Crystal  Symmetry  Case  Theory  Ionization potential [eV]
C34H24Cl2O6  P-1  (011) facet, from the bulk band edges  ML-HSE06  6.00
WSb2O6  P-1  (100) facet, from the bulk band edges  ML-r²SCAN  6.29
FeGaAl2  P-4  (101) facet, from the bulk band edges  ML-HSE06  4.64
C2H7AgN6O  P2_1/c  (100) facet, from the bulk band edges  ML-HSE06  6.06